Estimated by a model fitted to DFT

ML-r2SCAN+rVV10 gives a film of cubic strontium titanate (100) on orthorhombic zinc silicon nitride (010) an interfacial work of separation of 1.31 J/m2.

ML-r2SCAN+rVV10 predicts that I4/mcm Zr2Ni(110) on Fm-3m PbTe(110) (remark: this method failed a lab check: work of separation) has an interfacial work of separation of 2.07 J/m2.